Surrogate-model predictions for materials that may not exist (not simulated directly).

[ML-r2SCAN meta-GGA] cerium thallium carbide (Ce2TlC) (space group P63/mmc): incompressibility = 58 GPa
[ML-r²SCAN+rVV10] MnSiAsPO2 (space group P4/nmm): incompressibility = 58 GPa
[ML-DD-RSH-CAM] LaB3O6 (space group C2/c), Zr on La's site (remark: further charges may be stable): (+/0) charge transition level above the VBM = 5.95 eV
[an ML model of the study of adsorption in HSE06 (starting from r²SCAN's structures)] TmNi2Ga9 (space group R-3m), (0001) surface: ΔE_H* (HSE06) = -0.12 eV
[ML-r²SCAN with HSE06 band edges] barium platinum selenide (BaPt2Se3) (space group P41212), Se vacancy (V(Se)) (remark: further charges may be stable): (+/0) charge transition level above the VBM = 0.29 eV
[ML-HSE06 hybrid DFT] Y2TeO6 (space group P321), Y-on-Te antisite defect (Y(Te)) (remark: further charges may be stable): (0/-) charge transition level above the VBM = 1.34 eV
[ML-r2SCAN meta-GGA] strontium zinc molybdenum oxide (SrZnMo2O8) (space group P-3m1), (10-10) slab, from the bulk band edges: E_vac − E_VBM = 9.19 eV
[ML-r2SCAN meta-GGA] VSi15Ni7Pd7Ru9 (space group I4/mmm): G = 89 GPa
[ML-r²SCAN+rVV10] Ga–Ge amorphous alloy (71 at.% Ga and 29 at.% Ge) (remark: a learned potential made the glass): density = 5.60 g/cm³
[ML-r2SCAN meta-GGA] amorphous aluminum lanthanum oxide (La/(Al+La) = 0.29) (remark: a learned potential made the glass): predicted bandgap energy with band tails included = 4.13 eV
[ML-r²SCAN on a learned potential's paths] SrZn2 intermetallic (space group Imma), Zn vacancy diffusion, path: the easiest: migration energy ΔEm = 0.72 eV
[ML-r2SCAN meta-GGA] ordered Ga0.25Al0.75N(211) (space group P-43m), from the bulk band edges: E_vac − E_VBM = 6.22 eV
[ML-r²SCAN+rVV10] bilayer MnTi4H2O4(H2O)2 (remark: this method failed a lab check): reversible work of separation per unit interface area = 0.466 J m-2
[ML-r²SCAN+rVV10] monolayer WS2/IrO2(110) interface: work of separation without relaxation = 0.55 J m-2
[ML-r²SCAN with hybrid band edges] amorphous Ti0.8In0.2O1.9/4H-SiC heterojunction (remark: a learned potential made the glass; this method failed a lab check): conduction band discontinuity (Ti0.8In0.2O1.9 relative to 4H-SiC) = -0.44 eV
[ML-r2SCAN meta-GGA] aluminum manganese oxide (AlMnO4) (space group Cmmm), (100) slab: electron work function = 7.14 eV